Estimates, from a fitted model

# ML-estimated band gap [electron volts]; ML-estimated Debye temperature [K]; ML-estimated thermal conductivity [W/(m K)]; ML-estimated bulk modulus [GPa]
Cs0.95K0.05Na2Sb (space group Fm-3m, #225) is 0.8 160 0.73 19.0
Ba2IN is 1.9 163 1.06 36.0
InCuSe1.16S0.84 is 1.1 237 3.75 61
Sr1.667Sn0.145H2.618Br is 2.9 274 1.51 32.1
EuKGeSe4 is 1.4 164 0.96 24.3
PtCuCl6 (space group R-3, #148) is 1.4 182 1.57 25.9
SnSr2B4O6F8 is 5.8 388 1.99 62
HYW2O8 is 4.3 349 2.88 120